Q: What does ML-r2SCAN with HSE06 band edges give for substitutional nickel on the zirconium site in calcium zirconium trioxide [Pnma, orthorhombic] (remark: further charges may be stable)?
A: The acceptor level (0/-) above E_v is 1.83 eV.

Q: What does ML-r2SCAN with HSE06 band edges give for a missing selenium atom in Cu2ZnSiSe2Te2 [Cc, monoclinic] (remark: further charges may be stable)?
A: The acceptor level (0/-) above E_v is 0.90 eV.